Read every value below as a machine-learned estimate of what the stated method would give, not as a calculation or measurement. Some random noise has been added.

What does ML-r2SCAN+rVV10 give for the interfacial work of separation of a layer of Nb (110) on a substrate of Zr-terminated CaZrO3 (010) with a sheet density of 5.5e14 P atoms per cm² sandwiched between them (remark: this method failed a lab check: a work of adhesion's change between two substrates)? 0.9 J m-2.
The ML-HSE06 number for the binding energy of the complex (> 0 is attractive) for neutral pair from neutral constituents of a F-on-Si substitution next to Ru at an interstitial site in zinc-blende SiGe (F-43m, No. 216, atomically ordered alloy) is about 2.20 eV.
Modelling the Sc_i defect at an interface site in the TaRu/Si (111) stack (remark: an idealized interface) with ML-r²SCAN, one finds that the solute segregation energy (energy with the dopant at its preferred interface site less that with it in the semiconductor) is about -3.5 eV.
For reference, the ML-r²SCAN segregation energy (minimum dopant energy over interface sites minus its energy within the semiconductor) for a single Sc interstitial located at the Si (001)/Ta (bcc) boundary (remark: an idealized interface) is -1.99 eV.
ML-HSE06 binding energy Eb (isolated defects minus complex) for neutral defects for interstitial Co next to interstitial Ti in rutile GeO2 (P42/mnm): about 0.08 eV.
Modelling the Ru (0001)/β-silicon nitride-structured Si3N4 (10-10) junction incorporating H at a coverage of 1/3 ML (remark: this method failed its lab check) with ML-r2SCAN+rVV10, one finds that the work of separation is about 1.6 J m-2.
Turning to the (Fe_Ge + Sr_Si) complex in zinc-blende SiGe (F-43m, ordered arrangement of the alloy atoms), the ML-HSE06 binding energy of the complex for neutral pair from neutral constituents (positive if bound) amounts to 2.1 eV.
For N at a site normally held by Si at the Si (110) face beneath a layer of In (remark: an idealized interface), ML-r²SCAN gives the segregation energy (best interface site versus semiconductor bulk, negative values favour pile-up) as -2.13 eV.
[ML-r²SCAN] The segregation energy for an extra N atom between lattice sites at the interface of YIr (relaxed from COD 1523282) on Si (001) (remark: an idealized interface) is -2.6 eV.
ML-HSE06 predicts the binding energy (positive if they attract) (between neutral defects) for the Mnᵢ–Ga_Ge pair in germanium (Ge) to be about 1.4 eV.
When the yttrium–rhenium complex (Y_Si–Re_Si) in diamond cubic elemental silicon (Fd-3m) is treated with ML-HSE06, the E_bind (positive = bound) for neutral pair from neutral constituents is 2.55 eV.
For an interface holding 4.7 atoms/nm² of Mn between Ga (010) and 4H-structured SiC (11-20) (remark: not checked against measurements), we find the ML-r²SCAN work of adhesion (energy per area to part the interface into relaxed surfaces, leaving the impurity where the energy is lower) to be 2.29 J m-2.
Within ML-HSE06, the complex binding energy (neutral defects, positive if bound) for Cd on Ga's site next to interstitial C in CuAu-I ordered InGaAs2 (P-4m2, an ordered alloy) comes to 0.8 eV.
